Machine-learning estimates, not calculations

Q: What does ML-HSE06 give for the vacancy–vacancy complex (V_N–V_N) in β-Si3N4 in P63/m, hexagonal?
A: The binding energy (V_N^{1-} + V_N^{1-} → (V_N-V_N)^{2-}, > 0 is attractive) is 0.9 eV.

Q: What does ML-predicted HSE06 give for the La–Zn complex (La_In–Zn_In) in ZB InP?
A: The binding energy (neutral defects, > 0 is attractive) is 0.08 eV.

Task: estimate the ML-estimated HSE06 result for the S–O complex (S_O–O_i) in c-In2O3.
Answer: binding energy (S_O^{2+} + O_i^{0} → (S_O-O_i)^{2+}, > 0 is attractive) 1.98 eV

Task: estimate the surrogate HSE06 result for the Zr–H complex (Zr_Ga–H_i) in zinc-blende GaAs in F-43m, cubic.
Answer: binding energy (Fermi energy at the valence band edge, > 0 is attractive) -0.18 eV

Task: estimate the ML-predicted HSE06 result for the Al–Se complex (Al_Hf–Se_O) in o-HfO2 in Pca21, orthorhombic.
Answer: binding energy (Al_Hf^{1-} + Se_O^{4+} → (Al_Hf-Se_O)^{3+}, > 0 is attractive) 3.05 eV

Task: estimate the ML-estimated HSE06 result for the B–Sn complex (B_Si–Sn_C) in 3C-SiC in F-43m, cubic.
Answer: binding energy (Fermi energy at mid-gap, > 0 is attractive) 1.87 eV

Task: estimate the ML-predicted HSE06 result for the Be–N complex (Be_Ge–N_O) in rutile GeO2.
Answer: binding energy (Be_Ge^{2-} + N_O^{0} → (Be_Ge-N_O)^{2-}, > 0 is attractive) 0.02 eV

Task: estimate the estimated HSE06 result for a defect pair of a C-for-O substitution and the vanadium interstitial in sapphire (Al2O3).
Answer: binding energy (C_O^{3+} + vanadium_i^{3+} → (C_O-vanadium_i)^{6+}, > 0 is attractive) -2.04 eV

Task: estimate the ML-predicted HSE06 result for the Ag–Sn complex (Ag_Si–Sn_Si) in diamond cubic Si in Fd-3m, cubic.
Answer: binding energy (Fermi energy at the valence band edge, > 0 is attractive) 0.34 eV

Task: estimate the surrogate HSE06 result for the Li–Sn complex (Li_Si–Sn_Si) in zircon (ZrSiO4).
Answer: binding energy (Li_Si^{0} + Sn_Si^{0} → (Li_Si-Sn_Si)^{0}, > 0 is attractive) 0.33 eV

Q: What does ML-predicted HSE06 give for Sc on Al's site next to interstitial vanadium (V, which isn't a vacancy) in rhombohedral LaAlO3 in R-3c?
A: The binding energy (neutral defects, > 0 is attractive) is 0.37 eV.

Q: What does ML-HSE06 give for Ta on Cd's site next to interstitial Cd in zinc-blende CdTe in F-43m?
A: The binding energy (Ta_Cd^{1+} + Cd_i^{2+} → (Ta_Cd-Cd_i)^{3+}, > 0 is attractive) is -0.34 eV.

Q: What does ML-HSE06 give for the C–Nb complex (C_O–Nb_Si) in α-quartz SiO2 in P3221, trigonal?
A: The binding energy (neutral defects, > 0 is attractive) is 2.28 eV.

Task: estimate the ML-HSE06 result for In on Ga's site next to Na on Ga's site in beta-Ga2O3 in C2/m.
Answer: binding energy (neutral defects, > 0 is attractive) 0.06 eV

Task: estimate the ML-HSE06 result for the Hf–W complex (Hf_La–W_La) in hexagonal La2O3 in P-3m1, trigonal.
Answer: binding energy (Hf_La^{1+} + W_La^{0} → (Hf_La-W_La)^{1+}, > 0 is attractive) 0.3 eV

Task: estimate the ML-estimated HSE06 result for the La–Li complex (La_Be–Li_i) in wurtzite BeO in P63mc, hexagonal.
Answer: binding energy (Fermi energy at the conduction band edge, > 0 is attractive) 1.26 eV

Task: estimate the ML-HSE06 result for the Cr–Li complex (Cr_i–Li_i) in hexagonal BN.
Answer: binding energy (neutral defects, > 0 is attractive) 2.13 eV

Q: What does surrogate HSE06 give for the F–O complex (F_O–O_i) in wurtzite ZnO in P63mc, hexagonal?
A: The binding energy (F_O^{1+} + O_i^{0} → (F_O-O_i)^{1+}, > 0 is attractive) is 0.17 eV.

Task: estimate the estimated HSE06 result for In on Hf's site next to La on Zr's site in HfZrO4 in Pc (an ordered alloy).
Answer: binding energy (neutral defects, > 0 is attractive) 0.93 eV

Task: estimate the ML-predicted HSE06 result for the Ga–Sn complex (Ga_Al–Sn_Al) in wurtzite AlN in P63mc, hexagonal.
Answer: binding energy (Ga_Al^{0} + Sn_Al^{1+} → (Ga_Al-Sn_Al)^{1+}, > 0 is attractive) 0 eV

Task: estimate the surrogate HSE06 result for C on Ti's site next to interstitial Na in rutile TiO2 in P42/mnm.
Answer: binding energy (C_Ti^{0} + Na_i^{1+} → (C_Ti-Na_i)^{1+}, > 0 is attractive) 0.49 eV

Q: What does estimated HSE06 give for the Mg–Y complex (Mg_Zr–Y_Zr) in monoclinic ZrO2 in P21/c, monoclinic?
A: The binding energy (Mg_Zr^{1+} + Y_Zr^{0} → (Mg_Zr-Y_Zr)^{1+}, > 0 is attractive) is 0.9 eV.

Q: What does estimated HSE06 give for the Si–Sr complex (Si_S–Sr_W) in 2H-WS2?
A: The binding energy (neutral defects, > 0 is attractive) is 1.36 eV.

Task: estimate the ML-predicted HSE06 result for the N–Zn complex (N_Ge–Zn_Ge) in alpha-Ge.
Answer: binding energy (neutral defects, > 0 is attractive) 1.72 eV

Task: estimate the estimated HSE06 result for the In–Sn complex (In_Ti–Sn_Ti) in tetragonal TiSrO3.
Answer: binding energy (In_Ti^{1-} + Sn_Ti^{0} → (In_Ti-Sn_Ti)^{1-}, > 0 is attractive) -0.16 eV

Task: estimate the surrogate HSE06 result for the Cu–F complex (Cu_i–F_i) in cubic diamond (C).
Answer: binding energy (neutral defects, > 0 is attractive) 5.12 eV

Task: estimate the ML-estimated HSE06 result for the Li–Ti complex (Li_Si–Ti_Si) in sinoite (Si2N2O).
Answer: binding energy (Fermi energy at the valence band edge, > 0 is attractive) 0.71 eV

Q: What does estimated HSE06 give for Br on As's site next to a vacancy of B in cubic BAs in F-43m?
A: The binding energy (Br_As^{1+} + V_B^{1-} → (Br_As-V_B)^{0}, > 0 is attractive) is 2.94 eV.

Task: estimate the ML-estimated HSE06 result for the Fe–Fe complex (Fe_Zn–Fe_i) in zinc-blende ZnS.
Answer: binding energy (Fe_Zn^{0} + Fe_i^{1+} → (Fe_Zn-Fe_i)^{1+}, > 0 is attractive) 0.44 eV

Task: estimate the ML-predicted HSE06 result for the As–Fe complex (As_Mg–Fe_i) in MgO in Fm-3m, cubic.
Answer: binding energy (neutral defects, > 0 is attractive) 1.84 eV

Task: estimate the ML-predicted HSE06 result for the K–H complex (K_Hf–H_i) in zircon-type HfSiO4.
Answer: binding energy (K_Hf^{1+} + H_i^{1+} → (K_Hf-H_i)^{2+}, > 0 is attractive) 0.41 eV

Q: What does estimated HSE06 give for the Al–vacancy complex (Al_Zn–V_Zn) in zinc-blende ZnSe in F-43m, cubic?
A: The binding energy (Al_Zn^{1+} + V_Zn^{2-} → (Al_Zn-V_Zn)^{1-}, > 0 is attractive) is 0.86 eV.